Estimated by a model fitted to DFT

TiN [Fm-3m], H migration by the vacancy mechanism, rock-salt, on N's site, paired with a vacancy of N
functional: ML-r2SCAN
migration barrier: 2.37 eV

wurtzite GaN [P6<sub>3</sub>mc, no. 186], (Ag<sub>Ga</sub>–F<sub>i</sub>) defect complex
functional: ML-predicted HSE06
E<sub>bind</sub> (Ag<sub>Ga</sub><sup>×</sup> + F<sub>i</sub><sup>×</sup> → (Ag<sub>Ga</sub>-F<sub>i</sub>)<sup>×</sup>, positive if bound): 1.07 eV

beta-Ga2O3 [C2/m], Te on O's site next to interstitial vanadium (V, which isn't a vacancy)
functional: ML-predicted HSE06
remark: shallow levels aren't counted
(+1/0) charge transition level below the CBM: 0.26 eV

baddeleyite-type HfO<sub>2</sub>, (Mo<sub>Hf</sub>–Cu<sub>i</sub>) defect complex
functional: ML-HSE06
E<sub>bind</sub> (Mo<sub>Hf</sub><sup>••</sup> + Cu<sub>i</sub><sup>•</sup> → (Mo<sub>Hf</sub>-Cu<sub>i</sub>)<sup>•••</sup>, positive if bound): -0.11 eV

GeO<sub>2</sub> [P3<sub>1</sub>21, no. 152], vacancy-assisted diffusion of substitutional N on O sites, α-quartz, q=+3
functional: ML-estimated HSE06
migration barrier: 2.7 eV

wurtzite AlN [P6<sub>3</sub>mc, no. 186], (Na<sub>Al</sub>–Sc<sub>Al</sub>) defect complex
functional: ML-HSE06
E<sub>bind</sub> (Na<sub>Al</sub>′′ + Sc<sub>Al</sub><sup>×</sup> → (Na<sub>Al</sub>-Sc<sub>Al</sub>)′′, positive if bound): 0.02 eV

alpha-Al2O3 [R-3c], Be on Al's site next to interstitial Co
functional: ML-predicted HSE06
E<sub>bind</sub> (Be<sub>Al</sub>′ + Co<sub>i</sub><sup>×</sup> → (Be<sub>Al</sub>-Co<sub>i</sub>)′, positive if bound): 0.55 eV

zinc-blende InP, (Ti<sub>In</sub>–Va<sub>In</sub>) defect complex
functional: estimated HSE06
remark: shallow levels aren't counted
(-1/-2) charge transition level above the VBM: 0.71 eV

sinoite (Si<sub>2</sub>N<sub>2</sub>O), (Se<sub>O</sub>–Si<sub>N</sub>) defect complex
functional: estimated HSE06
E<sub>bind</sub> (Se<sub>O</sub><sup>•</sup> + Si<sub>N</sub><sup>•</sup> → (Se<sub>O</sub>-Si<sub>N</sub>)<sup>••</sup>, positive if bound): 1.04 eV

4H-SiC [P63mc], Cl on C's site next to N on C's site
functional: ML-predicted HSE06
E<sub>bind</sub> (Cl<sub>C</sub><sup>••</sup> + N<sub>C</sub><sup>•</sup> → (Cl<sub>C</sub>-N<sub>C</sub>)<sup>•••</sup>, positive if bound): -0.68 eV

HfZrO<sub>4</sub> [Pc, no. 7], (Lu<sub>Hf</sub>–Ta<sub>Hf</sub>) defect complex, ordered alloy
functional: estimated HSE06
E<sub>bind</sub> (Lu<sub>Hf</sub>′ + Ta<sub>Hf</sub><sup>•</sup> → (Lu<sub>Hf</sub>-Ta<sub>Hf</sub>)<sup>×</sup>, positive if bound): 0.22 eV

anatase TiO2 [I41/amd], P on Ti's site next to Y on Ti's site
functional: ML-estimated HSE06
E<sub>bind</sub> (neutral pair from neutral constituents, positive if bound): 3.06 eV

CaF<sub>2</sub> [Fm-3m, no. 225], vacancy-assisted diffusion of substitutional Cl on F sites, fluorite-type, q=-1
functional: surrogate r2SCAN
migration barrier: 2.64 eV

quartz (SiO<sub>2</sub>) [P3<sub>2</sub>21, no. 154], (Nb<sub>Si</sub>–Fe<sub>i</sub>) defect complex
functional: estimated HSE06
E<sub>bind</sub> (Nb<sub>Si</sub><sup>•</sup> + Fe<sub>i</sub><sup>•</sup> → (Nb<sub>Si</sub>-Fe<sub>i</sub>)<sup>••</sup>, positive if bound): -0.91 eV

alpha-SnO [P4/nmm, no. 129], (Li<sub>Sn</sub>–Li<sub>Sn</sub>) defect complex
functional: ML-estimated HSE06
remark: shallow levels aren't counted
(-1/-2) charge transition level above the VBM: 0.24 eV

zinc-blende SiGe, (C<sub>Si</sub>–S<sub>Ge</sub>) defect complex, ordered alloy
functional: estimated HSE06
E<sub>bind</sub> (neutral pair from neutral constituents, positive if bound): 0.83 eV

Si [Fd-3m, no. 227], migration of the La interstitial, diamond-cubic, q=+1
functional: ML-predicted r2SCAN
migration barrier: 1.51 eV

beta-Si<sub>3</sub>N<sub>4</sub>, (O<sub>N</sub>–Zr<sub>Si</sub>) defect complex
functional: surrogate HSE06
E<sub>bind</sub> (O<sub>N</sub><sup>•</sup> + Zr<sub>Si</sub><sup>×</sup> → (O<sub>N</sub>-Zr<sub>Si</sub>)<sup>•</sup>, positive if bound): 0.71 eV

zinc-blende GaAs [F-43m, no. 216], (Ga<sub>As</sub>–F<sub>i</sub>) defect complex
functional: surrogate HSE06
E<sub>bind</sub> (Ga<sub>As</sub><sup>•</sup> + F<sub>i</sub>′ → (Ga<sub>As</sub>-F<sub>i</sub>)<sup>×</sup>, positive if bound): 0.99 eV

ZrO<sub>2</sub> [P2<sub>1</sub>/c, no. 14], migration of the Cr interstitial, monoclinic, q=+1
functional: ML-estimated HSE06
migration barrier: 2.7 eV

Ge [Fd-3m, no. 227], vacancy-assisted diffusion of substitutional Te on Ge sites, diamond-cubic, q=0
functional: ML-predicted r2SCAN
migration barrier: 1.26 eV

hexagonal La<sub>2</sub>O<sub>3</sub> [P-3m1, no. 164], (Se<sub>O</sub>–Co<sub>i</sub>) defect complex
functional: ML-predicted HSE06
remark: shallow levels aren't counted
(+4/+3) charge transition level above the VBM: 1.3 eV

ZnTe [F-43m, no. 216], (Zr<sub>Zn</sub>–Va<sub>Te</sub>) defect complex
functional: ML-predicted HSE06
remark: shallow levels aren't counted
(+2/0) charge transition level above the VBM: 1.23 eV

tungstenite (WS<sub>2</sub>) [P6<sub>3</sub>/mmc, no. 194], (Se<sub>S</sub>–Sn<sub>W</sub>) defect complex
functional: ML-predicted HSE06
E<sub>bind</sub> (Se<sub>S</sub><sup>×</sup> + Sn<sub>W</sub>′′ → (Se<sub>S</sub>-Sn<sub>W</sub>)′′, positive if bound): -0.1 eV

zinc-blende ZnS, (Cl<sub>S</sub>–In<sub>Zn</sub>) defect complex
functional: surrogate HSE06
remark: shallow levels aren't counted
(+2/+1) charge transition level above the VBM: 2.47 eV

bixbyite In2O3 [Ia-3], F on O's site next to Si on O's site
functional: estimated HSE06
remark: shallow levels aren't counted
(+1/0) charge transition level above the VBM: 2.09 eV

BN [F-43m, no. 216], (Be<sub>B</sub>–Ta<sub>B</sub>) defect complex
functional: estimated HSE06
E<sub>bind</sub> (neutral pair from neutral constituents, positive if bound): 5.16 eV

rock-salt MgO, (La<sub>Mg</sub>–Zr<sub>Mg</sub>) defect complex
functional: ML-predicted HSE06
E<sub>bind</sub> (neutral pair from neutral constituents, positive if bound): 0.62 eV

LiTaO<sub>3</sub> [R3c, no. 161], migration of the In interstitial, rhombohedral, q=+3
functional: ML-estimated r2SCAN
migration barrier: 2.49 eV

cubic BAs [F-43m], interstitial Cu next to interstitial N
functional: ML-predicted HSE06
remark: shallow levels aren't counted
(+1/0) charge transition level above the VBM: 0.01 eV

molybdenite (MoS<sub>2</sub>) [P6<sub>3</sub>/mmc, no. 194], (Zr<sub>Mo</sub>–Va<sub>S</sub>) defect complex
functional: estimated HSE06
remark: shallow levels aren't counted
(-1/-2) charge transition level above the VBM: 0.25 eV

tetragonal SrTiO3 [I4/mcm], Zn on Sr's site next to interstitial H
functional: estimated HSE06
remark: shallow levels aren't counted
(+1/-1) charge transition level above the VBM: 3.25 eV